At the ML-r2SCAN+rVV10 level, Ge₆H₁₀MnS₈O in P1̄ shows a fractional change in magnetic moment per fractional change in volume of 0.00.
At the ML-r2SCAN+rVV10 level, YTaCuNiTe₄ in C2/c shows a fractional change in magnetic moment per fractional change in volume of 2.36.
According to ML-r2SCAN+rVV10, the iron cobalt telluride FeCoTe₂ in Ibam has a fractional change in magnetic moment per fractional change in volume of 0.33.
According to ML-DFT (r2SCAN), V₄B₁₁Rh₃ in P6₃/mmc has a fractional change in magnetic moment per fractional change in volume of 8.17.
At the ML-DFT (r2SCAN) level, the yttrium nickel aluminum oxide YNi₃Al₄O₁₂ in P4̄2m shows a fractional change in magnetic moment per fractional change in volume of 1.18.
At the ML-r2SCAN+rVV10 level, Ti10CoH40C20N6 in P1 shows a fractional change in magnetic moment per fractional change in volume of 0.26.
At the ML-r2SCAN+U level, Ca2MnO3(AsO4) in Cm shows a fractional change in magnetic moment per fractional change in volume of 0.16.
At the ML-DFT (r2SCAN) level, Hf3Co in Cmcm shows a fractional change in magnetic moment per fractional change in volume of 4.50.
According to ML-DFT (r2SCAN), intermetallic Y₂CoSnZn in Imm2 has a fractional change in magnetic moment per fractional change in volume of 1.15.
At the ML-DFT (r2SCAN) level, MnIn₂AsSeO₂ in P4mm shows a fractional change in magnetic moment per fractional change in volume of 0.28.
According to ML-DFT (r2SCAN), Sr2CoRuO6 in C2/m has a fractional change in magnetic moment per fractional change in volume of 0.20.
According to ML-r2SCAN+U, the barium manganese palladium oxide Ba₄Mn₂PdO₁₀ in Cmce has a fractional change in magnetic moment per fractional change in volume of 0.28.